# Surrogate-model predictions

Hf(0001) on Mo-ended Mo2B(001) (CuAl2 structure); ML-r2SCAN+rVV10 (remark: this method failed a lab check); contact angle 0 deg
Ca(001) on CoSi(110) (FeSi structure); ML-r2SCAN+rVV10 (remark: this method failed a lab check); contact angle 0 deg
interface between In(101) and Ti-terminated PbTiO₃(100); ML-r2SCAN+rVV10 (remark: this method failed a lab check); contact angle 67 deg
interface between Bi(0001) and ZrSi₂(001); ML-r2SCAN+rVV10 (remark: this method failed a lab check); contact angle 0 deg
Cr(110) on LaGaO3(100) (orthorhombic perovskite structure); ML-r2SCAN+rVV10 (remark: this method failed a lab check); contact angle 102 deg
interface between RuAl(110) and LaScO₃(010); ML-r2SCAN+rVV10 (remark: this method failed a lab check); contact angle 117 deg
interface between Pd(001) and NaCl(001); ML-r2SCAN+rVV10 (remark: this method failed a lab check); contact angle 135 deg
interface between NiAl(110) and Sr-terminated SrSnO₃(010); ML-r2SCAN+rVV10 (remark: this method failed a lab check); contact angle 119 deg